Y14Zr5Ga10Pd21 (space group No. 139) / ML-r2SCAN / predicted band gap: 0.00 eV
HVO(AsO4) (space group No. 40) / ML-r2SCAN+U and HSE06 / static permittivity: 9.1
amorphous Fe48Sr39B13 oxide / ML-r2SCAN+rVV10 (remark: a learned potential made the glass) / Young's modulus: 60 GPa
Sr3GeO(100) [Pnma]/Cu2O(110) [Pn-3m], lattice match 2 / ML-r2SCAN+rVV10 with HSE06 band edges / valence offset (film less substrate): 1.59 eV